Approximate values from a learned model for materials that may not exist.

Task: estimate the ML-DFT (r2SCAN) result for the a-ZrO2/NbLa interface (remark: a learned potential made the glass; this method failed a lab check).
Answer: effective work function 3.57 eV

Q: What does ML-RPBE give for the CaMg11Ag (20-1) surface in C2/m, monoclinic?
A: The adsorption energy of Cl by RPBE is -2.07 eV.

Task: estimate the ML-r2SCAN+rVV10 result for GeIr2Se5 in Cmmm.
Answer: bulk modulus 72 GPa

Task: estimate the ML-DFT (r2SCAN) result for amorphous Ge–Ta–Ba–O (19.9 at.% Ge, 10.6 at.% Ta, 1.6 at.% Ba and 67.9 at.% O) (remark: a learned potential made the glass).
Answer: static dielectric constant 10.1